Machine-learning estimates, not calculations

- baddeleyite-type HfO2, complex formed by a Cd-for-Hf substitution and an Al-for-Hf substitution (CdHf–AlHf): ML-predicted HSE (remark: shallow levels aren't counted) (0/-) level relative to the valence band maximum 0.87 eV
- wurtzite ZnO (P63mc, #186), complex formed by a native Zn interstitial and a Lu-for-Zn substitution (Zn_i–Lu_Zn): surrogate HSE (remark: shallow levels aren't counted) (3+/+) level relative to the valence band maximum 2.21 eV